Approximate values from a learned model for known or invented materials.

## Rb15Ba10Sn14Ge21 (space group P3m1, no. 156)
ML-r²SCAN results
plasma energy: 1.12 eV

## Ni2CoSe3 (space group P63/m)
ML-r2SCAN+rVV10 results
plasma energy: 2.11 eV

## Sr3AgAl4 (space group Pmmn, no. 59)
ML-r²SCAN results
plasma energy: 2.57 eV

## Hf3Pt12Ga (space group P4/mmm, no. 123)
ML-r²SCAN results
plasma energy: 2.33 eV